Machine-learning estimates, not calculations

Formula; Functional; Remark; Work of separation [J m-2]
CuAu(101) on LaAlO3(11−20) (rhombohedral perovskite structure); ML-estimated r2SCAN+rVV10; this method failed a lab check: a work of adhesion's change between two substrates; 1.16
tetragonal SnO₂(101) on top of cubic MgAl₂O₄(111); ML-estimated r2SCAN+rVV10; -; 2.14
cubic Nb₃Ge(110) on top of hexagonal WN(10-10); ML-estimated r2SCAN+rVV10; -; 3.39
monoclinic YNbO₄(22-1) on top of trigonal SrMg₂As₂(0001); ML-estimated r2SCAN+rVV10; -; 0.97
orthorhombic NiB(010) on top of cubic RhSi(100); ML-estimated r2SCAN+rVV10; -; 2.79
hexagonal Mg(0001) on top of orthorhombic Hf₃AlN(010); ML-estimated r2SCAN+rVV10; -; 2.41
cubic V₃Sn(100) on top of tetragonal RbAlF₄(001); ML-estimated r2SCAN+rVV10; this method failed a lab check: work of separation; 0.18
orthorhombic SrSnO₃(001) on top of orthorhombic BaZnF₄(010); ML-estimated r2SCAN+rVV10; -; 1.04